Estimates for ideal, clean interfaces

| Compound | Theory | Remark | Work of separation [J/m²] |
|---|---|---|---|
| Pm-3m BaZrO3(100) on R-3m RbDyS2(0001) | ML-estimated r2SCAN+rVV10 | - | 0.4 |
| P6/mmm YCu₅(101̄0) deposited on P4/mmm FePt(001) | ML-estimated r2SCAN+rVV10 | - | 3.5 |
| Pnma BaI2(001) on F-43m BN(111)B | ML-estimated r2SCAN+rVV10 | - | 0.8 |
| P6/mmm ZrB₂(0001) deposited on R3̄m LiCoO₂(101̄4) | ML-estimated r2SCAN+rVV10 | this method failed a lab check: work of separation | 4 |
| P3̄m1 Co₂AlSi₂(112̄0) deposited on Fm3̄m TaC(100) | ML-estimated r2SCAN+rVV10 | - | 2.3 |
| P4/mmm TaRu(101) deposited on C2/m Zn₂V₂O₇(110) | ML-estimated r2SCAN+rVV10 | this method failed a lab check: work of separation | 2.5 |
| Pmn2₁ Cu₂ZnSiS₄(010) deposited on P3̄m1 CaZn₂P₂(0001) | ML-estimated r2SCAN+rVV10 | - | 0.6 |
| P6₃/mcm Nb₅N₆(0001) deposited on Pnma GeS(100) | ML-estimated r2SCAN+rVV10 | this method failed a lab check: work of separation | 1.9 |
| Im3̄m Li(110) deposited on Fm3̄m Rh₂P(110) | ML-estimated r2SCAN+rVV10 | - | 2.6 |
| P6₃/mmc CuS(0001) deposited on Pnma Cr₃C(001) | ML-estimated r2SCAN+rVV10 | - | 3.9 |
| P4/mbm Hf3Ge2(100) on R-3m LiRhO2(0001) | ML-estimated r2SCAN+rVV10 | this method failed a lab check: work of separation | 2.6 |
| Fm-3m K2O(111) on Pnma YCuS2(001) | ML-estimated r2SCAN+rVV10 | - | 0.8 |